Rough figures, taken from calculations and perturbed at random.

Approximate HSE06 predicts the charge-state transition level (-/2-) under the CBM for the V_S defect in molybdenite (molybdenum(IV) sulfide) (P63/mmc) to be about -0.25 eV.
Approximate HSE06 | a N_i-Al_Ga pair in gallium(III) nitride (GaN) | charge-state transition level (0/-) under the CBM | about 0.8 eV
The table lists the approximate r²SCAN impurity segregation energy (interface minus bulk GaAs) for tin substituted for gallium or indium at the interface between In0.25Ga0.75As and the GaAs(001) substrate (impurity sheet density 1.56×10¹⁴ cm⁻²) as -0.06 eV.
In this work, the charge-state transition level (+/0) referenced to the VBM for an In_Ga-B_Ga pair in gallium(III) nitride (GaN) at the approximate HSE06 level is about 0.4 eV.
The short answer is that the approximate HSE06 charge-state transition level (5+/4+) referenced to the VBM for a N_O-Al_Ga pair in IGZO (InGaZnO4) (P2/m, alloy with ordered site occupancy) (remark: Al_Ga–N_O(+5) may not be converged; Al_Ga–N_O(+4) has rearranged away from the named sites; Al_Ga–N_O(+4) may not be converged) is about -0.38 eV.
In the approximate r²SCAN description of B on Al's site next to Y on Al's site in wurtzite AlN (P63mc), the lowest energy found at a separation of 4.37 Å relative to the nearest-neighbor pair (charge state 0) is 0.52 eV.
Applied to a Σ13(510) grain boundary in Cu (second structure) with S at interstitial site 2, approximate r2SCAN (Ansatz, on a learned potential's structure, coarse mesh) gives the ΔE_seg per defect as about -1.1 eV.
For a system consisting of a V_Al-Hf_Al pair in aluminum nitride (AlN), the approximate HSE06 charge-state transition level (0/-) referenced to the VBM is 1.9 eV.
The approximate r²SCAN value of the E(impurity in Ge) − E(impurity in Si) for substitutional Tl on Ge or Si sites at the Ge/Si(001) interface (impurity sheet density 1.69×10¹⁴ cm⁻²) is about -0.54 eV.
For the Em in the (2 0 -1) plane (upper bound) of Mg_i diffusion in β-gallia (2+ charge state), approximate r²SCAN yields about 0.82 eV.
For the VBO (ZnWO4 relative to Ba2ZnAs2) of a monoclinic ZnWO4(010)/orthorhombic Ba2ZnAs2(010) stack, approximate r2SCAN+rVV10 with HSE06 band edges yields -3.54 eV.
The table lists the approximate r²SCAN work of separation W_sep without relaxation for La3Nb on amorphous SiO2 (remark: a learned potential made the glass) as about 3.03 J/m^2.
The table lists the approximate r²SCAN charge-state transition level (2+/+) referenced to the VBM for N on O's site next to a vacancy of In in InGaZnO4 (P2/m, an ordered alloy) (remark: N_O–v_In(+2) may not be converged) as about 1.2 eV.
Approximate r²SCAN predicts the charge-state transition level (2+/+) referenced to the VBM for a V_Al-Si_Al pair in aluminum nitride (AlN) to be about 0.09 eV.
In this work, the ΔE_seg per defect for the Cu Σ5(210) grain boundary with substitutional P at the tight site in a 2-fold supercell at the approximate r²SCAN level is about -1.2 eV.
In the approximate r2SCAN (VASP, relaxed) description of B for Si in the film (site 8, with 7 Ti and 3 Si as neighbours) at a contact of amorphous Ti0.50Si0.50 on Si, sample 17, the bulk-to-site segregation energy is -1.10 eV.
